Neither calculated nor measured, every value below is a machine-learned model's estimate of what the named method would find. Some random noise has been added.

For a system consisting of the Al3Sc(111)/TiSi2(111) (C54 structure) interface after the addition of 4.5e14 B atoms per square centimetre (remark: this method has passed no lab check, and failed one on pairs that react), the ML-estimated r2SCAN+rVV10 work of adhesion (energy per area to part the interface into relaxed surfaces, leaving the impurity where the energy is lower) is 2.3 J/m2.
The segregation energy per atom (most stable interface position minus a position inside the semiconductor) obtained with ML-estimated r2SCAN for the Ga-on-Si substitution sitting between the Ta2AlC film and the Si(111) surface (remark: an idealized interface) is -0.9 eV.
This section concerns the W_i defect and Ag on the Ge sublattice on neighbouring sites in germanium, whose neutral-pair binding energy in ML-estimated HSE06 is 1.77 eV.
Based on ML-estimated HSE06, the interstitial detachment energy (cost of moving the added interstitial far from the cluster, all species neutral) for an interstitial Ru atom held at the Zn4V complex in Ge is estimated at about 2.3 eV.
Entry for N at a site normally held by Mo immediately neighbouring an adsorbed B atom in monolayer MoTe2: ML-estimated HSE06 pair binding energy (neutral charge states, negative if unbound) = 2.7 eV.
